Predictions of a model fitted to DFT (not calculations):

Formula; Functional; Free energy of grain boundary segregation [eV]
Al in Pd at 700 K; ML-r2SCAN; -0.2
Ta alloyed with Cl (T = 600 K); ML-r2SCAN; -1.9
Re in Cu at 700 K; ML-r2SCAN; -0.3
Mo alloyed with Tc (T = 600 K); ML-r2SCAN; -0.4
Au alloyed with K (T = 550 K); ML-r2SCAN; -1.0
Ni alloyed with In (T = 450 K); ML-r2SCAN; -0.7
Cu alloyed with Au (T = 650 K); ML-r2SCAN; -0.3
Pd alloyed with Sr (T = 550 K); ML-r2SCAN; -1.1
Cu alloyed with Tl (T = 400 K); ML-r2SCAN; -0.8
Hg in Cu at 400 K; ML-r2SCAN; -0.6
Ag alloyed with Na (T = 750 K); ML-r2SCAN; -0.2
Pt alloyed with Os (T = 650 K); ML-r2SCAN; 0.0
Rh alloyed with F (T = 700 K); ML-r2SCAN; -1.4
Cu alloyed with H (T = 700 K); ML-r2SCAN; -0.2
Al alloyed with Pt (T = 900 K); ML-r2SCAN; -0.6
Ir alloyed with Sb (T = 450 K); ML-r2SCAN; -1.1
Au alloyed with Mn (T = 450 K); ML-r2SCAN; 0.0
Pt alloyed with S (T = 800 K); ML-r2SCAN; -1.2
Mg in Mo at 900 K; ML-r2SCAN; -0.5
Ta alloyed with Hg (T = 750 K); ML-r2SCAN; -0.5
Ti alloyed with Mn (T = 900 K); ML-r2SCAN; -0.2
Au alloyed with Tl (T = 600 K); ML-r2SCAN; -0.4
Ag alloyed with Na (T = 450 K); ML-r2SCAN; -0.3
Ag alloyed with Cr (T = 550 K); ML-r2SCAN; 0.0